Task: estimate the ML-DFT-HSE06 result for amorphous Mg54Si33Ta13 oxide (remark: a learned potential made the glass).
Answer: estimated bandgap energy with band tails included 5.29 eV

Q: What does ML-DFT-r2SCAN give for amorphous Ga0.86Y0.14O1.5 (remark: a learned potential made the glass)?
A: The estimated bandgap energy with band tails included is 3.32 eV.

Q: What does ML-DFT-r2SCAN give for amorphous Ti0.78Sc0.16Si0.06O1.92 (remark: a learned potential made the glass)?
A: The estimated bandgap energy with band tails included is 2.85 eV.

Q: What does ML-r²SCAN+D3 give for amorphous Al25S70Se5 (remark: a learned potential made the glass)?
A: The estimated bandgap energy with band tails omitted is 2.10 eV.

Task: estimate the ML-DFT-HSE06 result for amorphous Ge0.7Sc0.3OxNy (N/(N+O) = 0.2) (remark: a learned potential made the glass).
Answer: estimated bandgap energy with band tails included 3.91 eV

Task: estimate the ML-DFT-r2SCAN result for amorphous La0.33Si0.32Sr0.22Al0.13O1.55 (remark: a learned potential made the glass).
Answer: estimated bandgap energy with band tails included 4.31 eV

Task: estimate the ML-DFT-HSE06 result for amorphous Be59La26Y15 oxide (remark: a learned potential made the glass).
Answer: estimated bandgap energy with band tails included 5.17 eV

Task: estimate the ML-DFT-r2SCAN result for amorphous Al0.47Si0.37Ta0.16OxNy (N/(N+O) = 0.12) (remark: a learned potential made the glass).
Answer: estimated bandgap energy with band tails included 3.22 eV

Task: estimate the ML-DFT-HSE06 result for amorphous S65Sr35 oxynitride with 8% N (remark: a learned potential made the glass).
Answer: estimated bandgap energy with band tails included 4.91 eV

Task: estimate the ML-DFT-HSE06 result for amorphous Ga17Ge5Se60Si18 (remark: a learned potential made the glass).
Answer: estimated bandgap energy with band tails omitted 2.55 eV

Q: What does ML-DFT-HSE06 give for amorphous As41Si19Te40 (remark: a learned potential made the glass)?
A: The estimated bandgap energy with band tails omitted is 1.60 eV.

Task: estimate the ML-DFT-r2SCAN result for amorphous Si0.74Y0.13Sr0.13OxNy (N/(N+O) = 0.05) (remark: a learned potential made the glass).
Answer: estimated bandgap energy with band tails included 4.10 eV